# Machine-learning estimates for possibly hypothetical materials

According to ML-r²SCAN, tetragonal Y₂Os₃Si₅(212) surface (P4/mnc) has a surface energy of 1.89 J/m2.

According to an ML model of a learned potential, a-Ge₂₄Te₇₆ has a density of 5.34 g/cm³.

At the ML-r2SCAN+rVV10, averaged at 300 K level, triclinic SbAs₃Se₆ (P1̄) shows a mean hole mass of 1.12 mₑ.

At the ML-r2SCAN+rVV10 level, C8H7F3O6HgS (P-1) shows a formation energy of -0.72 eV/atom.